ML-r2SCAN+rVV10 with HSE06 band edges gives L12 CuAu3(110) on a tetragonal Ba2OTe(001) substrate (remark: this method failed a lab check) an electron injection barrier of 0.7 eV.
ML-HSE06 gives CuS (Cmcm) an estimated energy band gap of 0.0 eV.
ML-r2SCAN gives the neutral O vacancy (VO) in Cd3ZnO4 (Pmn21) (O-rich conditions) a formation energy E_f of 2.5 eV.
ML-r2SCANh predicts that Na2VO2(PO4) (P21/c) has a formation enthalpy of -2.5 eV/atom.
an ML model of the study of adsorption in HSE06+D4 (starting from r2SCAN's structures) gives the (110) face of HfThN2 (P4/mmm) an O adsorption energy (HSE06+D4) of -2.0 eV.
ML-r2SCAN+U predicts that CaMn2F8 (C2) (at 300 kelvin) has an isotope-pure lattice thermal conductivity (LTC) of 1.6 W/m·K.
ML-r2SCAN+rVV10 with HSE06 band edges predicts that single-layer BiOBr/Pt(111) (remark: this method failed a lab check) has an electron injection barrier of 0.2 eV.
ML-r2SCAN gives MoFe14Al (Cmmm) a free-carrier plasma frequency of 3.4 eV.
an ML model of the study of adsorption in HSE06 (starting from r2SCAN's structures) predicts that the (110) face of Heusler Co2FeSi has a HSE06-calculated sulfur adsorption energy ΔE_S of -2.2 eV.
ML-r2SCAN+rVV10 predicts that Pnma BaCu2Se2(101) on Pm-3m Ni3Ge(111) (remark: this method failed a lab check) has a work of separation W_sep of 1.8 J m⁻².
ML-r2SCAN predicts that FeScO3 (R3c) has a lattice contribution to the thermal conductivity at room temperature (directional average, single isotope per element, r2SCAN + BTE) of 12 W/m·K.
ML-r2SCAN+rVV10 gives the (110) face of RbSn2N3 (Cmc21) an E_vac − E_VBM of 3.5 eV.
ML-r2SCAN gives Ca8NiIn2 (C2/m) a free-carrier plasma frequency of 2.0 eV.
ML-r2SCAN+U gives the (10-1) face of V4CdO5 (C2/m) a surface energy γ of 1.1 J m⁻².
ML-r2SCAN gives Fe2AgSnGeP4 (F-43m) (remark: without LO-TO splitting) a maximum zone-center phonon frequency (no LO-TO splitting) of 382 cm^-1.
ML-r2SCAN with HSE06 band edges gives N on O's site in Zn3O(SO4)2 (P21/m) (remark: further charges may be stable) a charge-state transition level (+/0) referenced to the VBM of 0.8 eV.
ML-r2SCAN predicts that the YIr2/InAs(001) metal-semiconductor junction has an interface energy of 0.4 J m⁻².
ML-DD-RSH-CAM gives Mg incorporated on the Cu sublattice (MgCu) in BiCuPtS3 (P212121) (remark: further charges may be stable) a charge-state transition level (+/0) referenced to the VBM of 1.3 eV.
ML-r2SCAN gives glassy Hf0.52Al0.29Zr0.19O1.15N0.47 (remark: a learned potential made the glass) an ε(0) of 20.
ML-r2SCAN+rVV10 gives BaGe7Sb4P8 (P1) an effective mass of electrons of 0.4 mₑ.
ML-r2SCAN gives the Pb/BeTe(001) metal-semiconductor junction an interface energy of 0.3 J m⁻².
ML-r2SCAN+rVV10 gives cubic Si(110) on top of tetragonal BaAu2O4(100) (remark: this method failed a lab check) a work of separation W_sep of 4.3 J m⁻².
ML-r2SCAN predicts that the (111) face of In3CoO6 (Ia-3) has an E_vac − E_VBM of 5.7 eV.
ML-r2SCAN+U gives NpO2 (Fm-3m) a formation enthalpy of -3.8 eV/atom.